AgBi<sub>2</sub>F<sub>2</sub>InO<sub>5</sub> in P-1, no. 2 by ML-r2SCAN meta-GGA -> formation energy per atom -1.39 eV atom⁻¹
Cu<sub>2</sub>Ge<sub>3</sub>SnTe<sub>6</sub> in P6<sub>3</sub>/mmc, no. 194 by ML-r2SCAN+rVV10 -> formation energy per atom -0.03 eV atom⁻¹
Ga<sub>4</sub>Ge<sub>3</sub>Ir<sub>3</sub> in Im-3m, no. 229 by ML-r2SCAN meta-GGA -> formation energy per atom -0.31 eV atom⁻¹
Ag<sub>6</sub>Sc<sub>2</sub>Zn in P-3m1, no. 164 by ML-r2SCAN meta-GGA -> formation energy per atom -0.14 eV atom⁻¹